Estimates from a network trained on simulations for known or invented materials (not first-principles results).

When SrZrPd2 (space group No. 123) is calculated with ML-DFT-r2SCAN, the bulk modulus is 77 GPa.
When Co3Au2 (space group No. 166) is calculated with ML-r2SCAN, from the Fermi surface, the mean plasma frequency is 6.21 eV.
When Si13C12As (space group No. 146) is calculated with ML-DFT-r2SCAN, the bulk modulus is 211 GPa.
We ran ML-r2SCAN+rVV10 on C14H10O4Sn (space group No. 2) and found that its shear modulus is 6.3 GPa.
When the TiGa3/SiGe(001) interface is calculated with ML-DFT-r2SCAN, the interface energy is 1.08 J/m².
We ran ML-r2SCAN+rVV10 on Si0.67La0.33O1.267N0.379 glass (remark: a learned potential made the glass) and found that its density is 4.11 g/cm³.
We ran ML-DFT-r2SCAN on MgTaSn (space group No. 129) and found that its plasma frequency is 3.94 eV.
We ran ML-RPBE on Fe2Al5Ge3(0001) surface (space group No. 156) and found that its adsorption energy of H by RPBE is -0.22 eV.
We ran an ML model of a learned potential on amorphous Al86Sb14 oxide and found that its density is 3.36 g/cm³.
We ran ML-DFT-r2SCAN on the PdSn4/GaAs(001) interface and found that its interface energy is 0.64 J/m².
We ran ML-DFT-r2SCAN on Sr8CrIn7F40(1 0 0) surface (space group No. 2) and found that its surface energy is 0.55 J/m2.
When Y6Mg5Sb(0 1 0) surface (space group No. 65) is calculated with ML-DFT-r2SCAN, the work function is 3.48 eV.
When WInP2 (space group No. 194) is calculated with ML-PBEsol with spin–orbit coupling, the resistivity at 300 K is 36.5 μΩ cm.
We ran ML-DFT-r2SCAN on amorphous HfO2 with a crystalline CrNb overlayer, with 7 O/nm² at the interface (remark: a learned potential made the glass) and found that its unrelaxed work of separation is 2.81 J/m².
We ran ML-DFT-HSE06 on C3H10Ba2N2Se2 (space group No. 15) and found that its electronic permittivity is 3.50.
When a neutral La vacancy in La2Pt2Rh (space group C2/c) (La-rich) is calculated with ML-DFT-r2SCAN, the formation energy is 3.43 eV.